Estimates for ideal, clean interfaces

- monoclinic HfO$_{2}$(10$\bar{1}$) covered by orthorhombic TaB(010): ML-estimated r2SCAN+rVV10 (remark: this method failed a lab check: work of separation) ideal work of separation (W$_{sep}$) 2.89 J m⁻²
- hexagonal NbN(10$\bar{1}$0) covered by hexagonal ScTe(10$\bar{1}$1): ML-estimated r2SCAN+rVV10 ideal work of separation (W$_{sep}$) 2.17 J m⁻²
- cubic La(111) covered by cubic LaCd(110): ML-estimated r2SCAN+rVV10 ideal work of separation (W$_{sep}$) 1.69 J m⁻²
- rhombohedral Sr$_{3}$V$_{2}$O$_{8}$(0001) covered by cubic LiGa(111): ML-estimated r2SCAN+rVV10 (remark: this method failed a lab check: work of separation) ideal work of separation (W$_{sep}$) 0.99 J m⁻²